Surrogate-model predictions

Calculations on an Ir2Si(001)/Ti(0001) stack with estimated r2SCAN+rVV10 yield a work of separation of 5.6 J/m².
With estimated r2SCAN+rVV10, we obtain for a BaAl2O4(0001)/rhombohedral Ga2O3(10-11) stack a work of separation of 2.41 J/m².
With estimated r2SCAN+rVV10, we obtain for a Sc5Si3(0001)/MnTe(10-10) stack (remark: this method failed a lab check: work of separation) a work of separation of 1.7 J/m².
With estimated r2SCAN+rVV10, we obtain for R3m CsGeI3(11-20) on R-3 CaSnO3(01-12) a work of separation of 0.54 J/m².
With estimated r2SCAN+rVV10, we obtain for a Cr3C2(001)/CaZn2As2(0001) stack (remark: this method failed a lab check: work of separation) a work of separation of 2.21 J/m².
With estimated r2SCAN+rVV10, we obtain for Cmcm Pd3S(001) on Fm-3m NbC(100) a work of separation of 2.02 J/m².
Calculations on a LaMg3(111)/ZrB12(111) stack with estimated r2SCAN+rVV10 yield a work of separation of 4.22 J/m².
With estimated r2SCAN+rVV10, we obtain for Pnma ZrPtGe(100) on Pm-3m LaAlO3(110) (remark: this method failed a lab check: work of separation) a work of separation of 2.29 J/m².
With estimated r2SCAN+rVV10, we obtain for a Pt3Si(11-1)/Zr3O(0001) stack a work of separation of 5.21 J/m².
Calculations on a LaRh2(110)/c-BN(110) stack with estimated r2SCAN+rVV10 (remark: this method failed a lab check: work of separation) yield a work of separation of 1.84 J/m².
Calculations on a CaIn2P2(0001)/CaH2(001) stack with estimated r2SCAN+rVV10 yield a work of separation of 1.06 J/m².
With estimated r2SCAN+rVV10, we obtain for a Pd5B2(100)/Hf(0001) stack a work of separation of 4.52 J/m².